Estimates, from a fitted model

For each compound: ML-estimated band gap [eV]; ML-estimated enthalpy of formation [eV/atom]; ML-estimated highest phonon frequency [cm-1]
Zn0.3Cd0.7Te 1.7, -0.52, 170
TlNdBaTe3 1.4, -1.44, 140
F0.12H1.88 12.6, -0.06, 3700
Mo3ZnK4O12 4.0, -2.16, 940
Ag1.25Na0.75Se 1.1, -0.59, 200
RbGd2Cu0.8Ag0.2Se4 1.7, -1.68, 210
MnHg1.85Fe0.15O4 1.8, -1.18, 770
Tl4Cd0.93Cu0.07I6 2.7, -0.65, 120
Sr4.85Eu0.15Sb3 0.8, -1.13, 160
CsCl0.25F0.75 8.4, -2.71, 180
InP0.94Sb0.06 1.2, -0.33, 320
AgI3Na2 3.7, -1.07, 150
RuSr2CuO5 0.9, -2.05, 680
ZnS0.89Se0.11 3.3, -1.04, 330
Ho3CuGe0.85Se0.15S7 2.4, -1.66, 420
tetragonal Zn0.47Mn0.53Ga2Se4 (I-42m, tetragonal) 2.4, -0.80, 280
Sn2Cd3Zn2As6 0.52, -0.16, 240
K2Sb3H3Se3O4 2.3, -1.01, 1900
P0.06I0.94 1.3, -0.01, 320
Cs4In0.06CuSb1.94Br12 1.2, -1.27, 220
Rh1.99Nd0.01S3 0.74, -0.55, 430
Nb2Li6Ba3O11 4.2, -2.79, 760
monoclinic SnAl4Se7 (Pc, monoclinic) 3.0, -0.96, 410
Ca0.1Sr0.9Si6N8 3.7, -1.29, 1100